Surrogate-model predictions

Fe substituting for Hf paired with a single Zr atom replacing Hf at nearest-neighbour distance in monoclinic HfO2 was studied in estimated HSE06, where its reaction energy gain for Fe_Hf(-1) + Zr_Hf(0) → Fe_Hf–Zr_Hf(-1) equals 0 eV.